Calculated results with some random noise added

Q: What does approximate r²SCAN give for Pd migration by the interstitial mechanism in ZrSiO4 (space group I41/amd) (zircon-type, charge 0)?
A: The migration barrier height along [0 0 1] is 0.47 eV.

Task: estimate the approximate r²SCAN result for diffusion of interstitial Pd in rhombohedral Al2O3 (space group R-3c) (corundum, q = +2, unpaired electrons: 2) (remark: If the spin changes on the way, to 0 unpaired electrons, the barrier in r2SCAN could be as low as 2.42 eV; If the spin changes on the way, to 0 unpaired electrons, the barrier in HSE06 could be as low as 2.41 eV).
Answer: E_mig for 3D diffusion 3.06 eV

Task: estimate the approximate r²SCAN result for diffusion of interstitial Fe in cubic GaAs (space group F-43m) (zinc-blende, q = +1, unpaired electrons: 3) (remark: The search reached its limit of time before it had tried every likely hop, so a lower path is likelier than usual).
Answer: E_mig for 3D diffusion 0.78 eV

Q: What does approximate r²SCAN give for Be migration by the interstitial mechanism in HfSiO4 (space group I41/amd) (zircon-type, charge +2)?
A: The migration barrier height along [0 0 1] is 0.57 eV.

Q: What does approximate r²SCAN give for diffusion of interstitial Ca in cubic BN (space group F-43m) (zinc-blende, q = +2) (remark: In r2SCAN a form with the displaced host atom further from the guest, or the host further rearranged, lies up to 0.3 eV below the lowest compact form)?
A: The E_mig for 3D diffusion is 1.6 eV.